# Neural-network predictions for real and hypothetical materials (not first-principles results)

Within ML-hybrid DFT (HSE06), Mg7Sc4AlTe13As (Pmm2) is found to have an estimated band gap of 1.52 eV.
NpTlF5 (Immm) was studied in ML-hybrid DFT (HSE06), where its estimated band gap equals 4.05 eV.